Output of a DFT surrogate

Zr2SiO6 (P2/c, No. 13), O vacancy, growth conditions giving the lowest defect formation energy
functional: ML-r2SCAN+rVV10 with HSE06 band edges
remark: further charges may be stable
formation energy with the Fermi level at midgap: -0.35 eV

magnesium gallium oxide (MgGa2O4) (P-3m1, No. 164), (01-14)-oriented surface
functional: ML-r2SCAN+rVV10
surface energy per unit area: 1.34 J/m²

zinc tungsten nitride (Zn3WN4) (Pmn21, No. 31), (010)-oriented surface
functional: ML-RPBE
RPBE ΔE_ads(*N): 2.57 eV

Sm-Sr-Mg compound Sm2Sr8Mg (P4/mmm, No. 123)
functional: ML-DFT-r2SCAN
formation energy per atom: 0.07 eV/atom